(0001) Zr6Mo3Pt2C5 surface (#187) by ML-r²SCAN → surface formation energy 1.62 J m-2
(11-2) Bi4Te3Se2S surface (#5) by ML-r²SCAN+rVV10 → VBM depth below vacuum 5.12 eV